Estimated by a model fitted to DFT

ML-predicted HSE06 hybrid DFT run on zincblende Si0.5Ge0.5, germanium-site antimony adjacent to nitrogen in an interstitial position (Sb_Ge–N_i), ordered alloy phase (remark: shallow levels aren't counted) finished: (+1/0) thermodynamic transition level above the valence band edge = 0.13 eV